Surrogate-model predictions for possibly hypothetical materials (not first-principles results)

ML-DFT (r2SCAN) run on Se₂Si₇ (space group P2₁/c, monoclinic), Si–Se exchange defect, charge: 0 finished: ΔE for site exchange of a nearby atom pair = 1.41 eV
ML-r²SCAN+rVV10 run on Cu4In3AlSe8 (space group P1), Al and Cu on each other's sites, charge: 0 finished: ΔE for site exchange of a nearby atom pair = 0.48 eV
ML-DFT (r2SCAN) run on MgZnW2O8 (space group P-1), W and Mg on each other's sites, charge: 0 finished: ΔE for site exchange of a nearby atom pair = 3.07 eV
ML-DFT (r2SCAN) run on Ti4SiC2 (space group Cmcm), Si and Ti on each other's sites, charge: 0 finished: ΔE for site exchange of a nearby atom pair = 4.42 eV
ML-DFT (r2SCAN) run on IrO₁₆Ru₇ (space group Immm, orthorhombic), Ir–Ru exchange defect, charge: 0 finished: ΔE for site exchange of a nearby atom pair = -0.05 eV
ML-DFT (r2SCAN) run on Al₃RuSn₂Y₃ (space group P6̄2m, hexagonal), Al–Sn exchange defect, charge: 0 finished: ΔE for site exchange of a nearby atom pair = 0.76 eV
ML-DFT (r2SCAN) run on C₂₀H₁₄N₂O₂ (space group P2₁/c, monoclinic), H–C exchange defect, charge: 0 finished: ΔE for site exchange of a nearby atom pair = 0.85 eV
ML-DFT (r2SCAN) run on Nb₃Si (space group Pm3̄n, cubic), Si–Nb exchange defect, charge: 0 finished: ΔE for site exchange of a nearby atom pair = 0.77 eV